Predictions of a model fitted to DFT for possibly hypothetical materials (not calculations).

According to ML-r2SCAN+rVV10, a-In₀.₈₄Zn₀.₁Si₀.₀₆O₁.₄₈ (remark: a learned potential made the glass) has a Young modulus of 105 GPa.
According to ML-r²SCAN, B₁₃Co₁₂Cu₉Ti₆₆ metallic glass (remark: a learned potential made the glass; the modulus is about 15% above a fully relaxed glass's) has a Young modulus of 115 GPa.